# Values estimated by a neural network

When MgCdS2 in Cmcm is calculated with ML-r²SCAN, the bulk modulus is 56 GPa.
When BaSr3W4N12 in Pm is calculated with ML-r²SCAN+rVV10, the bulk modulus is 98 GPa.
When Y3AsSe2 in Immm is calculated with ML-r²SCAN+rVV10, the bulk modulus is 84 GPa.
When Na2SrThF8 in I-4m2 is calculated with ML-r²SCAN, the bulk modulus is 63 GPa.
We ran ML-r²SCAN+rVV10 on MgZnHg4Te6 in C2/m and found that its bulk modulus is 40 GPa.
When LiNb5Ir6 in Immm is calculated with ML-r²SCAN, the bulk modulus is 252 GPa.
We ran ML-r²SCAN on KMg5Sn2 in Immm and found that its bulk modulus is 31 GPa.
We ran ML-r²SCAN+U on perovskite LaZrO2N and found that its bulk modulus is 176 GPa.
When Rb2In3Ag3Br12 in Pmmm is calculated with ML-r²SCAN+rVV10, the bulk modulus is 20 GPa.
When CuTeSe2 in R-3m is calculated with ML-r²SCAN, the bulk modulus is 69 GPa.
When La2Rh4Ga3 in Cmce is calculated with ML-r²SCAN, the bulk modulus is 128 GPa.
When TlDyS2 in R-3m is calculated with ML-r²SCAN+rVV10, the bulk modulus is 53 GPa.